Values estimated by a neural network (not simulated directly):

[ML-HSE06] Cu₁₂Te₃Br₂N₂O₁₇ (Cmc2₁): electronic permittivity = 4.41